crystal  space group  theory  √⟨v_F²⟩ [×10⁵ m/s]
Ba2CdNbO6  P21/c  ML-r2SCAN  1.54
monoclinic GaMo2Zn6  C2/m  ML-r2SCAN  4.70